ZnCd2Sb6 (I4_122, #98); ML-HSE06; estimated band gap 0.36 eV
Ba2SbO3 (P-1, #2); ML-DD-r2SCANH with spin-orbit coupling; estimated band gap 2.62 eV
ZnAlSbS (R3m); ML-GW (G₀W₀@HSE06); estimated band gap 1.09 eV
Ni5Rh2O8 (P-1, #2); ML-HSE06; estimated band gap 2.79 eV
W3MoS8 (P-6m2, #187); ML-HSE06; estimated band gap 1.36 eV
Zn6P2Se3 (I-4m2, #119); ML-HSE06; estimated band gap 1.65 eV
Ni2KVOF5 (I4mm, #107); ML-HSE06; estimated band gap 3.48 eV
Zn2HfGeO6 (R3, #146); ML-HSE06; estimated band gap 4.83 eV